Estimates for ideal, clean interfaces

At the ML-estimated r2SCAN+rVV10 level, tetragonal AlInAs$_{2}$(100) [zincblende (110)] with a rhombohedral Ba$_{2}$PCl(10-14) overlayer shows a work of interfacial separation of 0.8 J/m2.

According to ML-estimated r2SCAN+rVV10, cubic Si(100) with a hexagonal MoC(10-10) overlayer (remark: this method failed a lab check: work of separation) has a work of interfacial separation of 3.1 J/m2.

According to ML-estimated r2SCAN+rVV10, orthorhombic Ba$_{2}$ZnAs$_{2}$(010) with a trirutile MgSb$_{2}$O$_{6}$(100) overlayer has a work of interfacial separation of 1.2 J/m2.

According to ML-estimated r2SCAN+rVV10, Fm-3m Ca(100) on P63/m Nb3Se4(10-10) has a work of interfacial separation of 1.5 J/m2.

According to ML-estimated r2SCAN+rVV10, orthorhombic Ca$_{3}$VN$_{3}$(010) with a hexagonal TaS$_{2}$(0001) overlayer (remark: this method failed a lab check: work of separation) has a work of interfacial separation of 1.5 J/m2.

According to ML-estimated r2SCAN+rVV10, tetragonal VNi$_{3}$(112) with a hexagonal Pm(0001) overlayer has a work of interfacial separation of 3.5 J/m2.

At the ML-estimated r2SCAN+rVV10 level, tetragonal MnAl(001) with a tetragonal ZrH$_{2}$(112) overlayer shows a work of interfacial separation of 2.7 J/m2.

At the ML-estimated r2SCAN+rVV10 level, cubic perovskite RbCaF$_{3}$(100) with a C49 ZrSi$_{2}$(010) overlayer (remark: this method failed a lab check: work of separation) shows a work of interfacial separation of 1.1 J/m2.

According to ML-estimated r2SCAN+rVV10, Fd-3m NdPt2(110) on P213 CoSi(110) has a work of interfacial separation of 3.2 J/m2.

At the ML-estimated r2SCAN+rVV10 level, Fm-3m LaMg3(100) on Cmcm ZrSi(111) shows a work of interfacial separation of 1.9 J/m2.

At the ML-estimated r2SCAN+rVV10 level, monoclinic HfS$_{3}$(001) with a cubic RbF(100) overlayer shows a work of interfacial separation of 0.2 J/m2.

According to ML-estimated r2SCAN+rVV10, Fm-3m Ag(111) on Immm K2PtS2(011) (remark: this method failed a lab check: work of separation) has a work of interfacial separation of 0.6 J/m2.

According to ML-estimated r2SCAN+rVV10, cubic HfRu(100) with an orthorhombic ScSi(111) overlayer has a work of interfacial separation of 4.3 J/m2.

According to ML-estimated r2SCAN+rVV10, NaCl-type KI(110) with an α-Co$_{2}$Si(001) overlayer (remark: this method failed a lab check: work of separation) has a work of interfacial separation of 0.7 J/m2.

According to ML-estimated r2SCAN+rVV10, C11b TaNi$_{2}$(001) with a hexagonal Ta$_{5}$N$_{6}$(0001) overlayer has a work of interfacial separation of 2.8 J/m2.

At the ML-estimated r2SCAN+rVV10 level, orthorhombic Ru$_{2}$Si(010) with a cubic AuZn(110) overlayer shows a work of interfacial separation of 3.1 J/m2.

According to ML-estimated r2SCAN+rVV10, tetragonal SrNb$_{4}$O$_{6}$(001) with a W5Si3-type V$_{5}$Si$_{3}$(100) overlayer has a work of interfacial separation of 2.2 J/m2.

At the ML-estimated r2SCAN+rVV10 level, β-BiF$_{3}$(101) with a body-centered cubic Ta(110) overlayer (remark: this method failed a lab check: work of separation) shows a work of interfacial separation of 2.4 J/m2.

According to ML-estimated r2SCAN+rVV10, monoclinic Ba$_{2}$ZnO$_{3}$(001) with a face-centered cubic Au(110) overlayer (remark: this method failed a lab check: work of separation) has a work of interfacial separation of 1 J/m2.

According to ML-estimated r2SCAN+rVV10, Pm-3n Mo3Si(100) on Fd-3m HfMo2(100) has a work of interfacial separation of 5.4 J/m2.

According to ML-estimated r2SCAN+rVV10, cubic KBr(100) with a tetragonal PdS(100) overlayer has a work of interfacial separation of 0.4 J/m2.

At the ML-estimated r2SCAN+rVV10 level, the Cr(110)–IrO$_{2}$(100) (rutile type) interface (remark: this method has passed no lab check, and failed one on pairs that react) shows a work of separation (WoS) of 4.8 J/m2.

At the ML-estimated r2SCAN+rVV10 level, tetragonal Cu$_{2}$HgGeS$_{4}$(110) with an orthorhombic BaPd(010) overlayer (remark: this method failed a lab check: work of separation) shows a work of interfacial separation of 1.7 J/m2.

According to ML-estimated r2SCAN+rVV10, P-3m1 Ta2C(0001) on P4/mbm Ta3B2(100) has a work of interfacial separation of 5.3 J/m2.